Estimates, from a fitted model

# ML-estimated θ_D [K]; ML-estimated modulus of compression [GPa]; ML-estimated Young's modulus [GPa]
Cu1 Nb1 Ni2, 355 190 193
Sr0.985Ba0.007V0.9As0.1O2.91, 532 170 201
Cl4 Eu2 I3 K3, 160 19 24.3
Fe1 Si1 Zr4, 340 120 156
Ir1 Sc1 Sn1, 283 150 153
Yb5Co4Nb14, 254 140 115
Ba1 Co1 Gd2 S5, 270 67 87
CrPd3, 310 170 178
Ag2 Ge2 Ho1, 271 90 107
In1 Pt2 Ti1, 211 180 112
I2 K2 O1 Tl1, 121 15 19.3
Sb2 Y1 (space group P6_3/mmc), 236 60 81
Co1 Ga4 Y1, 377 100 153
Ce3Bi4Ni2.4Pd0.6 (space group I-43d), 215 75 92
As2 Au2 Ce1, 196 90 87
Pt1 Si3 Y1, 369 130 177